- Ba$_4$HfZrTi$_2$Te$_{12}$ in Pc: ML-DD-r2SCANH with spin-orbit coupling bandgap difference (lowest direct − fundamental, DD-r2SCANH) 0.033 eV